cubic barium oxide (100) on top of tetragonal copper indium telluride (001) was studied in ML-r²SCAN+rVV10 with HSE06 band edges, where its valence band offset (BaO relative to CuInTe$_{2}$) equals -1.0 eV.